orthorhombic Nb1 S4 Si1 Tl1 [#65]
functional: ML-r2SCAN+rVV10
cohesive energy Ec: 4.62 eV/atom

orthorhombic Au1 P1 Se1 [#31]
functional: ML-r2SCAN+rVV10
plasma frequency along the direction where it is highest: 4.30 eV